ML-r2SCAN+rVV10 with HSE06 band edges predicts that the Ag(111)/BiCuS2(001) interface (remark: this method failed a lab check) has an electron barrier of -0.07 eV.
ML-r2SCAN+rVV10 with HSE06 band edges predicts that the Na(110)/cubic ZnS(110) interface (remark: this method failed a lab check) has an electron barrier of 1.01 eV.
ML-r2SCAN+rVV10 with HSE06 band edges predicts that P-6m2 NbN(10-12) on I4/mmm CsAuCl3(112) (remark: this method failed a lab check) has an electron barrier of -0.08 eV.
ML-r2SCAN+rVV10 with HSE06 band edges gives the ZrTe(10-11)/cubic C(110) interface, lattice match 2 (remark: this method failed a lab check) an electron barrier of 4.25 eV.
ML-r2SCAN+rVV10 with HSE06 band edges predicts that the LaRu2(110)/LuNiSb(110) interface (remark: this method failed a lab check) has an electron barrier of 0.32 eV.
ML-r2SCAN+rVV10 with HSE06 band edges predicts that the LuRh2(111)/AgAlSe2(101) interface (remark: this method failed a lab check) has an electron barrier of 0.67 eV.
ML-r2SCAN+rVV10 with HSE06 band edges predicts that the ZrB12(100)/ZnSnAs2(100) interface (remark: this method failed a lab check) has an electron barrier of 0.31 eV.
ML-r2SCAN+rVV10 with HSE06 band edges predicts that the Co2MnGa(110)/ScPtSb(110) interface (remark: this method failed a lab check) has an electron barrier of 0.78 eV.